Rough figures, taken from calculations and perturbed at random

Within approximate r²SCAN, Cu migration by the interstitial mechanism in Ga2O3 (C2/m) (β-phase, charge +2, unpaired electrons: 1) is found to have a migration barrier (along [0 1 0]) of 0.38 eV.
Within approximate HSE, Si on La's site next to Zr on La's site in hexagonal La2O3 (P-3m1) (remark: the host may rearrange around Si_La–Zr_La(-2)) is found to have a binding energy (positive if they attract) (Si_La(-1) + Zr_La(-1) → Si_La–Zr_La(-2)) of 0.93 eV.
The Zn-C pair (Zn(Al)–C(N)) in wurtzite aluminum nitride was studied in approximate HSE (remark: C_N–Zn_Al(+4) can rearrange into a lower defect; C_N–Zn_Al(+4) may not be converged; C_N(+4) may not be converged), where its binding energy (positive if they attract) (C_N(+4) + Zn_Al(0) → C_N–Zn_Al(+4)) equals 3.5 eV.
Within approximate r²SCAN, C migration by the interstitial mechanism in Al2O3 (C2/m) (θ-phase, charge -2) is found to have a migration barrier (along [0 1 0]) of 0.74 eV.
Within approximate r²SCAN, Clᵢ diffusion in zinc-blende ZnSe (-1 charge state) is found to have a migration barrier (in all three dimensions) of 1.33 eV.
The Si-In pair (Si(Hf)–In(Hf)) in monoclinic hafnia (P2₁/c, monoclinic) was studied in approximate HSE (remark: the host may rearrange around In_Hf–Si_Hf(+1); the host may rearrange around In_Hf–Si_Hf(+2)), where its transition level above valence band (+2/+1) equals 0.26 eV.
The Zn-Te pair (Zn(Ga)–Te(Sb)) in zinc-blende gallium antimonide was studied in approximate HSE, where its binding energy (positive if they attract) (Te_Sb(+1) + Zn_Ga(-1) → Te_Sb–Zn_Ga(0)) equals 0.46 eV.
The H-vacancy pair (Hᵢ–V(Ti)) in anatase titanium dioxide was studied in approximate HSE (remark: the host may rearrange around v_Ti(0)), where its binding energy (positive if they attract) (Fermi level at mid-gap) equals 1.22 eV.
Within approximate HSE, the Si-B pair (Si(Hf)–B(Si)) in hafnon (hafnium silicate) is found to have a binding energy (positive if they attract) (B_Si(0) + Si_Hf(0) → B_Si–Si_Hf(0)) of 1.71 eV.
The Fe-B pair (Fe(Ga)–B(Ga)) in wurtzite gallium nitride (P6₃mc, hexagonal) was studied in approximate HSE, where its binding energy (positive if they attract) (between neutral defects) equals 0 eV.
Sn migration by the interstitial mechanism in ZnS (F-43m) (zinc-blende, charge +2) was studied in approximate HSE (remark: In r2SCAN a form with the displaced host atom further from the guest, or the host further rearranged, lies up to 0.2 eV below the lowest compact form), where its migration barrier (in all three dimensions) equals 0.74 eV.
Within approximate r²SCAN, Znᵢ diffusion in rutile tin dioxide (+2 charge state) (remark: The lowest form's or the saddle's largest moves, in the smaller cell and then in HSE06, add up to over 0.8 Å, so HSE06's value is less sure) is found to have a migration barrier (along [0 0 1]) of 0.3 eV.
Bᵢ diffusion in diamond-cubic silicon (-1 charge state) was studied in approximate HSE, where its migration barrier (in all three dimensions) equals 0.94 eV.
Within approximate HSE, the P-F pair (P(Si)–F(C)) in 4H-silicon carbide (P6₃mc, hexagonal) is found to have a binding energy (positive if they attract) (between neutral defects) of 1.52 eV.
Vanadium migration by the interstitial mechanism in BN (P63/mmc) (hexagonal, charge +2, unpaired electrons: 3) was studied in approximate HSE, where its migration barrier (within the (0 0 1) plane) equals 1.08 eV.
The vacancy-F pair (V(N)–F(O)) in Si₂N₂O (disilicon dinitride oxide) (Cmc2₁, orthorhombic) was studied in approximate HSE (remark: F_O–v_N can rearrange into a lower defect; v_N can rearrange into a lower defect), where its binding energy (positive if they attract) (F_O(-1) + v_N(-1) → F_O–v_N(-2)) equals -0.06 eV.